| Crystal | Method | Remark | Density [g/cm³] |
|---|---|---|---|
| non-crystalline Hf₀.₄₅Si₀.₄₂Al₀.₁₃O₁.₉₃₅ | ML-r2SCAN+rVV10 | a learned potential made the glass | 5.53 |
| non-crystalline La₀.₄₇Ti₀.₂₈Zr₀.₂₅O₁.₇₆₅ | ML-r2SCAN+rVV10 | a learned potential made the glass | 5.52 |